Neural-network predictions for materials that may not exist (not simulated directly).

| Compound | Space group | System | Method | Remark | Result |
|---|---|---|---|---|---|
| intermetallic Zr5Pd3 | #123 | - | ML-r2SCAN meta-GGA | - | visible light transmittance of a 10 nm film 20.1 % |
| aluminum sulfide (Al5S4) | #166 | - | ML-r2SCAN meta-GGA | - | interband part of Im ε(ω) at a photon energy of 5 eV 5.50 |
| U2W3Si4 | P21/c | - | ML-r2SCAN meta-GGA | - | v_F,rms 1.96 ×10⁵ m/s |
| cobalt germanide (Co5Ge) | #67 | - | ML-r2SCAN meta-GGA | - | largest on-site spin moment (sphere-integrated) 1.98 μ_B |
| film of Fe3Pt on AlGaN2(0001) | - | - | ML-r2SCAN with HSE06 band edges | this method failed a lab check | E_F − E_v at the interface 2.25 eV |
| B3Be2LaO8 | #1 | oxygen-site vacancy | ML-DD-RSH-CAM | further charges may be stable | (0/1+) charge transition level below the CBM 4.24 eV |
| Y(0001) on ZnWO4(010) (wolframite structure) | - | - | ML-r2SCAN+rVV10 | this method failed a lab check | adhesion energy W_ad (capped at twice the metal's surface energy) 2.31 J m⁻² |
| SiC(110) [F-43m]/SrTiO3(100), coincidence cell 4 | - | - | ML-r2SCAN+rVV10 with HSE06 band edges | - | CBO (SiC − SrTiO3) 0.71 eV |
| Ba6Ca2NiAs2O14 | P-3m1 | at 300 K | ML-r2SCAN+U | - | coherence contribution to lattice thermal conductivity in percent 15.0 |
| intermetallic Nb2VIr9 | #123 | - | ML-r2SCAN+rVV10 | - | FM stabilisation energy against the most favourable competing order 1 meV per magnetic atom |
| RbUF5 | P21/c | - | ML-r2SCAN+U | - | μ_0M 0.193 T |
| intermetallic Al3NiPdGa3 | #174 | - | ML-r2SCAN meta-GGA | - | magnetic moment 0.000 Bohr magnetons per atom |